Machine-learning estimates (not simulated directly)

We ran ML-r2SCAN meta-GGA on Sc2AuB6 (P6/mmm) and found that its CIE L* is 71.0.